monoclinic Na2CdGa2Se5 [Cm] by ML-r2SCAN+rVV10 => minimum lattice thermal conductivity κ_min 0.421 W m-1 K-1
tetragonal AgBiS2O8 [I-4] by ML-r²SCAN => vibrational free energy at 50 K 82.3 meV atom⁻¹
amorphous Si50Ga42Ba8 oxynitride with 19% N by ML-r2SCAN+rVV10 (remark: a learned potential made the glass) => bond length averaged over all bonds 1.933 Å
tetragonal BaCuSeF [P4/nmm], Co at the Cu position (Co_Cu), in the growth regime where the defect forms most readily by ML-r2SCAN with HSE06 band edges (remark: further charges may be stable) => formation energy in the -1 charge state with the Fermi level at the valence band maximum 2.72 eV
tetragonal Sc4UAlN7 [I4/m] by ML-r2SCAN shifted to the HSE06 gap => refractive index at a wavelength of 589 nm 2.97
Ti4PtBi2 [I4/mcm] by ML-r²SCAN => Poisson's coefficient ν 0.259
cubic PdGa12 [Im-3m] by ML-r²SCAN => density ρ 6.83 g/cc
tetragonal LaSbO [I4/mmm] by ML-r²SCAN => absorption cross section per particle volume (C_abs/V) for a small sphere immersed in water, 700 to 1350 nm 3.45 μm²/μm³